Rough figures, taken from calculations and perturbed at random.

If approximate HSE06 (VASP, unrelaxed) is used for gallium in place of germanium at site 6, coordinated to 7 Ti and 2 Si, inside the amorphous Ti0.62(Si,Ge)0.38 layer contacting the Si0.5Ge0.5 substrate (sample 4), the resulting segregation energy with respect to a bulk site is -0.3 eV.
We report the approximate r²SCAN with HSE06 band edges n-SBH for TiC on 3C-SiC(001) (remark: this method failed its lab check) as about -0.21 eV.
Within the approximate HSE06 with spin–orbit coupling approximation, the change in n-type Schottky barrier height for Si-site Al at the junction of amorphous Ti0.50(Si,Ge)0.50 with Si0.5Ge0.5 (sample no. 2, layer 5, site no. 1, local environment: 2 Ge, 2 Si) takes the value 0.97 eV.
If approximate DFT-HSE06 is used for Al on La's site next to Ge on La's site in hexagonal La2O3 (P-3m1), the resulting binding energy for neutral defects (energy cost of separating the pair) is 0.60 eV.
For the junction between In0.1875Al0.5Ga0.3125N and GaN, coherently strained to (0001)-oriented GaN (remark: this method failed a lab check: barrier for holes), approximate HSE06 with spin–orbit coupling gives the barrier height for holes going from In0.1875Al0.5Ga0.3125N to GaN as -0.07 eV.
The barrier height for electrons going from WSi2N4 to MgAl2Se4 obtained with approximate r²SCAN+rVV10 with HSE06 band edges for a MgAl2Se4/WSi2N4 heterobilayer is about -0.27 eV.
For a system consisting of interfacial Sn occupying Al or In lattice sites in the In0.5Al0.5As/InP(001) heterostructure (0.72×10¹⁴ cm⁻²), the approximate DFT-r2SCAN dopant energy at the interface relative to that in bulk In0.5Al0.5As is about -0.03 eV.
Result for the La_{Hf}–N_{O} pair in monoclinic HfO2 (remark: the host may rearrange around La_Hf–N_O(+3)), approximate DFT-HSE06 level, binding energy for (La_{Hf}–N_{O})••• from La_{Hf}′ + N_{O}•••• (energy cost of separating the pair): about 1.25 eV.
Q: What is the approximate DFT-HSE06 binding energy for (Hf_{Zr}–Si_{Zr})× from Hf_{Zr}× + Si_{Zr}× (energy cost of separating the pair) for the Hf_{Zr}–Si_{Zr} pair in baddeleyite (ZrO2)? A: 0.05 eV.
If approximate DFT-r2SCAN is used for the Ga_{In}–V_{In} pair in cubic In2O3 (remark: Ga_In–v_In(+2) can rearrange into a lower defect; the host may rearrange around Ga_In–v_In(+2); the host may rearrange around Ga_In–v_In(+1)), the resulting double donor level (2+/+) above E_v is about -0.73 eV.
[approximate DFT-HSE06] The E_mig for 3D diffusion for Cl_{i} migration in GaP (1- charge state) is 1.09 eV.
